Rough figures, taken from calculations and perturbed at random.

If approximate r2SCAN is used for the Ta-Mg pair (TaHf–MgHf) in ferroelectric orthorhombic HfO₂ (remark: the host may rearrange around Mg_Hf–Ta_Hf(+1)), the resulting metastable trap level E_t − E_v (0/+) is 0.16 eV.
This section concerns Ni2B on 6H-SiC(000-1) (remark: this method failed its lab check), whose Schottky barrier Φ_n in approximate r²SCAN with HSE06 band edges is 1.22 eV.
The approximate HSE06 E_bind for neutral pair from neutral constituents (positive if bound) for the O-O pair (ON–ON) in wurtzite GaN is about -0.40 eV.
The E_seg relative to the bulk for substitutional As on Si site 3 (4 Ti and 2 Si neighbors) in layer 1 of the a-Ti₀.₅₀Si₀.₅₀/Si interface (sample 7), according to approximate r²SCAN (VASP, relaxed, k points: 4), is -1.37 eV.
In this work, the trap level E_t − E_v (4−/3−) for a vacancy of O next to a vacancy of Si in Si2N2O (Cmc21) (remark: v_O–v_Si(-3) may not be converged; v_O–v_Si(-4) may not be converged) at the approximate r2SCAN level is about 5.00 eV.
For Al on Si's site next to P on Si's site in 4H-SiC (P63mc), approximate HSE06 gives the E_bind for neutral pair from neutral constituents (positive if bound) as 3.5 eV.
Approximate r2SCAN puts the change in band lineup (InAs minus GaSb) for InAs on (001) GaSb with B substitution for Ga at the interface (1.33 × 10¹⁴ atoms per square centimeter) at about 0.00 eV.
For Sc incorporated on Al or In sites at the In₀.₅Al₀.₅As/InP(001) heterojunction interface (1.43 × 10¹⁴ atoms per square centimeter), approximate r2SCAN gives the change in band lineup (In₀.₅Al₀.₅As minus InP) as about 0.0 eV.
